P-3m1 SrMg2As2(0001) on R-3m RbSmO2(0001) by ML-r2SCAN+rVV10 → interface dipole 1.0 eV
GaMoO4Cl (C2/m), T = 300 K by ML-r²SCAN → specific-heat-weighted anharmonic phonon linewidth in percent of frequency 4.2
Sc2CoPt3 (R-3m) by ML-r²SCAN → Im ε_inter at ħω = 5 eV 7.4
Mg8Zn10Ni9Ag3Ir4 (I23) by ML-r²SCAN (remark: probably metallic, and in good metals electrons carry most of the heat) → minimum lattice thermal conductivity 0.9 W/(m·K)